{"compound": "a-In26.9Zn6.8Sn6.4O59.9", "method": "ML-r²SCAN+rVV10", "remark": "a learned potential made the glass", "energy of formation from the elements [eV atom⁻¹]": -1.74}
{"compound": "indium(III) chloride", "space_group": "P21/c", "method": "ML-hybrid DFT (HSE06)", "estimated bandgap energy [eV]": 4.51}
{"compound": "Pt7Al3", "space_group": "C2/m", "system": "(510) surface", "method": "ML-DFT (r2SCAN)", "adsorption energy E_ads of S at the r2SCAN level [eV]": -1.64}
{"compound": "a-Si–Ge–B–O (16.2 at.% Si, 11.7 at.% Ge, 6.5 at.% B and 65.6 at.% O)", "method": "ML-DFT (r2SCAN)", "remark": "a learned potential made the glass", "static relative permittivity εr": 4.30}
{"compound": "Tc in Mo at 800 K", "method": "ML-DFT (r2SCAN)", "intergranular segregation free energy [eV]": -0.34}
{"compound": "ZnTe/MgS0.1875Se0.8125 on InP(001)", "method": "ML-HSE06 with spin–orbit coupling", "remark": "this method failed a lab check", "valence band offset (first layer relative to the second layer) [eV]": 2.01}
{"compound": "amorphous In31Sb18S51", "method": "ML-r²SCAN with HSE06's shift", "remark": "a learned potential made the glass; this method failed a lab check", "estimated Tauc bandgap Eg [eV]": 0.94}
{"compound": "HoGaIrO6", "space_group": "P42nm", "method": "ML-r²SCAN+U", "remark": "without LO-TO splitting", "highest phonon wavenumber at q = 0 (without LO–TO splitting) [cm^-1]": 776}
{"compound": "Ta(110) deposited on B-terminated aluminium diboride-structured TiB2(0001)", "method": "ML-r²SCAN+rVV10", "remark": "this method failed a lab check", "W_sep [J/m2]": 6.57}
{"compound": "amorphous Hf43Y39Al18 oxide", "method": "ML-r²SCAN with HSE06's shift", "remark": "a learned potential made the glass; this method failed a lab check", "estimated Tauc bandgap Eg [eV]": 5.59}
{"compound": "Na6Y2V3SbO16", "space_group": "P-3m1", "method": "ML-DFT (r2SCAN)", "conduction-band effective mass [m_e]": 3.2}
{"compound": "Sm2RhGe6", "space_group": "C2/m", "method": "ML-DFT (r2SCAN)", "bulk modulus B [GPa]": 96}
{"compound": "Cs3KRb2PoBr10", "space_group": "R-3c", "method": "ML-r²SCAN+rVV10", "conduction-band effective mass [m_e]": 1.79}
{"compound": "In0.125Al0.875As0.9375Sb0.0625/Hg0.4375Cd0.5625Se on InP(001)", "method": "ML-HSE06 with spin–orbit coupling", "remark": "this method failed a lab check", "conduction band offset (second layer relative to the first layer) [eV]": -1.27}
{"compound": "1L-GeS/Mo(111) interface", "method": "ML-r²SCAN+rVV10 with HSE06 band edges", "remark": "this method failed a lab check", "electron Schottky barrier [eV]": 1.08}
{"compound": "BaAgS3", "space_group": "P21", "system": "(100) surface", "method": "ML-r²SCAN+rVV10", "E_surf [J/m2]": 0.49}